Surrogate-model predictions

Q: What does ML-predicted r²SCAN+rVV10 give for FeRh (110) on As2Se3 (010) (remark: this method failed a lab check: work of separation)?
A: The separation work is 1.9 J/m^2.